{"compound": "Ca6Ba6SeO15", "space_group": "P-3m1, trigonal", "system": "(10-11) facet", "method": "ML-r2SCAN", "surface energy [J/m²]": 0.84}
{"compound": "TiRe contact to CdS(10-10)", "method": "ML-r2SCAN", "interface energy [J/m²]": -0.06}